Machine-learning estimates, not calculations

Q: What does ML-r2SCAN+rVV10 give for the FeSn(0001)/Si(100) interface (remark: this method failed a lab check: work of separation)?
A: The work of separation W$_{sep}$ is 2.84 J m⁻².

Task: estimate the ML-r2SCAN+rVV10 result for the NbIr$_{3}$(110)/CaZrO$_{3}$(010) interface (remark: this method failed a lab check: work of separation).
Answer: work of separation W$_{sep}$ 2.38 J m⁻²

Q: What does ML-r2SCAN+rVV10 give for the hexagonal Co(0001)/Ni$_{3}$Si(111) interface?
A: The work of separation W$_{sep}$ is 4.82 J m⁻².

Task: estimate the ML-r2SCAN+rVV10 result for P63/mmc InSe(0001) on I-42d SiO2(110).
Answer: work of separation W$_{sep}$ 0.65 J m⁻²

Q: What does ML-r2SCAN+rVV10 give for the Ti$_{2}$AlN(0001)/InNbO$_{4}$(010) interface (remark: this method failed a lab check: work of separation)?
A: The work of separation W$_{sep}$ is 3.9 J m⁻².

Q: What does ML-r2SCAN+rVV10 give for Ti-terminated CaTiO$_{3}$(010) with a CuAu(101) overlayer (remark: this method failed a lab check: a work of adhesion's change between two substrates)?
A: The work of separation W$_{sep}$ is 0.92 J m⁻².

Task: estimate the ML-r2SCAN+rVV10 result for the Al(111)/Ti$_{2}$O$_{3}$(0001) interface.
Answer: work of separation W$_{sep}$ 1.78 J m⁻²

Q: What does ML-r2SCAN+rVV10 give for the CoPt(001)/tetragonal BaTiO$_{3}$(100) interface (remark: this method failed a lab check: work of separation)?
A: The work of separation W$_{sep}$ is 1.98 J m⁻².

Q: What does ML-r2SCAN+rVV10 give for the V$_{3}$B$_{4}$(001)/Sn(110) interface?
A: The work of separation W$_{sep}$ is 3.08 J m⁻².

Q: What does ML-r2SCAN+rVV10 give for the CuGaS$_{2}$(101)/ferroelectric orthorhombic ZrO$_{2}$(210) interface?
A: The work of separation W$_{sep}$ is 1.03 J m⁻².

Q: What does ML-r2SCAN+rVV10 give for Imm2 Cu2SnTe3(101) on P-62m Pt2Ge(10-10)?
A: The work of separation W$_{sep}$ is 1.81 J m⁻².

Q: What does ML-r2SCAN+rVV10 give for Pm-3m SrMg(111) on R-3 CrI3(0001) (remark: this method failed a lab check: work of separation)?
A: The work of separation W$_{sep}$ is 0.79 J m⁻².

Q: What does ML-r2SCAN+rVV10 give for the cubic BN(110)/MgI$_{2}$(0001) interface?
A: The work of separation W$_{sep}$ is 0.29 J m⁻².

Q: What does ML-r2SCAN+rVV10 give for the RbLaSe$_{2}$(0001)/Sr$_{2}$NI(10-14) interface?
A: The work of separation W$_{sep}$ is 0.22 J m⁻².

Task: estimate the ML-r2SCAN+rVV10 result for the TaTe$_{2}$(20-1)/K(110) interface.
Answer: work of separation W$_{sep}$ 0.94 J m⁻²

Q: What does ML-r2SCAN+rVV10 give for the Ca$_{4}$Bi$_{2}$O(001)/SnSe$_{2}$(0001) interface?
A: The work of separation W$_{sep}$ is 0.78 J m⁻².

Q: What does ML-r2SCAN+rVV10 give for the SrAg$_{5}$(10-10)/BaZnO$_{2}$(10-10) interface (remark: this method failed a lab check: work of separation)?
A: The work of separation W$_{sep}$ is 1.56 J m⁻².

Q: What does ML-r2SCAN+rVV10 give for TiN(001) on Nb2O5(110) (B-type pentoxide structure) (remark: this method failed a lab check: a work of adhesion's change between two substrates)?
A: The work of separation W$_{sep}$ is 1.36 J m⁻².

Task: estimate the ML-r2SCAN+rVV10 result for SnO2-terminated BaSnO$_{3}$(001) with an In(101) overlayer (remark: this method failed a lab check: a work of adhesion's change between two substrates).
Answer: work of separation W$_{sep}$ 1.15 J m⁻²

Q: What does ML-r2SCAN+rVV10 give for C2/m BiSe2(10-1) on Immm K2PtS2(011)?
A: The work of separation W$_{sep}$ is 0.49 J m⁻².

Q: What does ML-r2SCAN+rVV10 give for the LuIr$_{2}$(100)/VTc(111) interface?
A: The work of separation W$_{sep}$ is 4.63 J m⁻².

Q: What does ML-r2SCAN+rVV10 give for the TiTc(100)/BaAg$_{2}$(112) interface?
A: The work of separation W$_{sep}$ is 2.29 J m⁻².

Task: estimate the ML-r2SCAN+rVV10 result for the YbIn(111)/NbPd$_{3}$(001) interface.
Answer: work of separation W$_{sep}$ 2.96 J m⁻²

Task: estimate the ML-r2SCAN+rVV10 result for the ScRh$_{3}$(111)/Ni$_{3}$S$_{2}$(10-11) interface.
Answer: work of separation W$_{sep}$ 2.79 J m⁻²

Q: What does ML-r2SCAN+rVV10 give for the LaRh(001)/Bi$_{2}$Te$_{3}$(0001) interface (remark: this method failed a lab check: work of separation)?
A: The work of separation W$_{sep}$ is 1.73 J m⁻².

Task: estimate the ML-r2SCAN+rVV10 result for Fd-3m Si(100) on I-42d ZnSnP2(110).
Answer: work of separation W$_{sep}$ 1.74 J m⁻²

Task: estimate the ML-r2SCAN+rVV10 result for Cmcm ZrSi2(010) on Pm-3m YMg(100).
Answer: work of separation W$_{sep}$ 3.78 J m⁻²

Task: estimate the ML-r2SCAN+rVV10 result for Cmce KO(111) on Fm-3m Li3Sb(111).
Answer: work of separation W$_{sep}$ 0.81 J m⁻²

Q: What does ML-r2SCAN+rVV10 give for the TiSe(10-10)/Nb$_{6}$C$_{5}$(021) interface?
A: The work of separation W$_{sep}$ is 2.58 J m⁻².

Q: What does ML-r2SCAN+rVV10 give for the V$_{3}$Si(100)/MgF$_{2}$(100) interface (remark: this method failed a lab check: work of separation)?
A: The work of separation W$_{sep}$ is 0.98 J m⁻².

Task: estimate the ML-r2SCAN+rVV10 result for Pm-3m ScPt(110) on Imma BaAg2(112).
Answer: work of separation W$_{sep}$ 1.57 J m⁻²

Q: What does ML-r2SCAN+rVV10 give for Pm-3m ErMg(110) on Fm-3m Cu(111)?
A: The work of separation W$_{sep}$ is 2.88 J m⁻².